Machine-learning estimates, not calculations

D03 Fe$_{3}$Al(100)/cubic HfN(100) junction by ML-predicted r2SCAN+rVV10 → interfacial work of separation 3.33 J/m²
P4/nmm PbClF(001) on Fddd Sc2Te3(001) by ML-predicted r2SCAN+rVV10 → interfacial work of separation 0.36 J/m²
rhombohedral InF$_{3}$(0001)/antifluorite Be$_{2}$C(111) junction by ML-predicted r2SCAN+rVV10 → interfacial work of separation 2.09 J/m²
P4/mbm Hf3Si2(100) on R-3m RbHoO2(10-14) by ML-predicted r2SCAN+rVV10 (remark: this method failed a lab check: work of separation) → interfacial work of separation 1.81 J/m²
hexagonal Hf(0001)/orthorhombic PtGe$_{2}$(110) junction by ML-predicted r2SCAN+rVV10 → interfacial work of separation 3.41 J/m²
fcc Ag(100)/trigonal BaSb$_{2}$O$_{6}$(10$\bar{1}$2) junction by ML-predicted r2SCAN+rVV10 (remark: this method failed a lab check: work of separation) → interfacial work of separation 1.02 J/m²
Pmmn RuB2(001) on Pm-3m FeRh(110) by ML-predicted r2SCAN+rVV10 → interfacial work of separation 3.91 J/m²
hexagonal Tc(0001)/cubic CaO(100) junction by ML-predicted r2SCAN+rVV10 (remark: this method failed a lab check: work of separation) → interfacial work of separation 1.18 J/m²